crystal & space group & system & functional & remark & (+1/0) level relative to the valence band maximum [eV] \\
\hline
S3Se2SnSr4 & Imm2 & S on the Sn site & ML-hybrid DFT (HSE06) & further charges may be stable & 0.08 \\